Read every value below as a machine-learned estimate of what the stated method would give, not as a calculation or measurement. Some random noise has been added.

For a single O interstitial bound to a vacancy decorated with four Bi on adjacent substitutional sites in Ge (Fd-3m) (remark: all defects neutral), ML-HSE06 gives the interstitial-to-cluster binding energy as -0.1 eV.
For Ba occupying one Ge site and a single B interstitial side by side in germanium, ML-HSE06 gives the neutral-pair binding energy (positive when the pair is more stable than its separate neutral parts) as 2.51 eV.
System: a vacancy decorated with one Ga on adjacent substitutional sites in Ge after capturing an extra Zn atom between lattice sites (remark: all defects neutral); functional: ML-HSE06; binding energy of the added interstitial: 4.58 eV.
For the pair stabilization energy (energy saved by combining two neutral defects into a neutral complex) of a pair of adjacent defects in germanium comprising N substituting for Ge and H on a host lattice site, ML-HSE06 yields 1.9 eV.
At the ML-HSE06 level, the binding energy (cost of moving the two defects far apart, all species neutral) for the Hf_i defect adjacent to the B-on-Si substitution in Si is 1.83 eV.
We consider the 1NN complex of the F_i defect with Na on the Ge sublattice in SiGe (remark: all defects neutral), for which the ML-HSE06 pair binding energy is 2.7 eV.
